| Compound | Theory | Interfacial energy σ [J/m^2] |
|---|---|---|
| ZrB$_{12}$ in contact with ZnSe (110) | ML-DFT-r2SCAN | 1.71 |
| VP in contact with GaN (10$\bar{1}$0) | ML-DFT-r2SCAN | 1.95 |
| PtGa2 on AlSb(001) | ML-DFT-r2SCAN | 0.46 |
| YCu$_{2}$ in contact with Si (100) | ML-DFT-r2SCAN | -0.35 |